In the case of NiCo2IrSb4 (#166), the room-temperature ML-estimated a lattice parameter is 4.625 Å.